Estimates, from a fitted model

For each compound: ML-estimated band gap [electronvolts]; ML-estimated atomic volume [Å³ per atom]; ML-estimated bulk modulus K [GPa]
CrCoBi2O6 [R3c]: 1.68 12.51 100
GeSe0.99Te0.01: 1.13 23.0 36
NdAg3S3: 1.79 21.4 60
Zn2LiSeB5O12: 5.34 9.91 110
CeY2Mo3N9: 1.40 13.21 140
Li13.97Ag0.03Cr2N8O: 2.12 9.35 76
KYb(TeO3)2: 3.12 16.60 45
As2Be3: 1.33 14.31 80
K2MnS1.96Se0.04: 2.76 27.3 27
Re2MnO6 [C2/m]: 0.52 10.92 200
NiRbP3O9: 5.13 14.84 37
Ca1.97Sr0.03TiGeO6: 3.28 10.75 180
Na2WO3.96S0.04: 4.71 14.00 48
Nd4InSbS8.85Se0.15: 2.02 23.4 60
Cs11Tl3SnI4F20: 3.01 26.6 19
LiGeH6C5N7: 4.79 12.45 13
SmAl(SbO4)2: 3.81 11.94 160
Y3FeAlS7: 1.46 20.4 69
Sr2Zn0.25Ni0.75MoO6: 2.21 12.20 150
Na0.5GePb1.645Sr0.105O4: 3.50 16.25 49
CsTl0.81Rb0.09Cl3: 2.55 33.0 15
TlInSe3Au: 1.30 26.8 27
Sn0.8Mn0.2O2: 2.96 11.35 210
Cu0.06Mo0.94Se2: 1.38 20.1 47